Estimates for ideal, clean interfaces

| Formula | Functional | Remark | Work of interfacial separation [J/m2] |
|---|---|---|---|
| Fddd TiSi2(001) on Cmc21 Si2N2O(110) | ML-r2SCAN+rVV10 | this method failed a lab check: work of separation | 2.1 |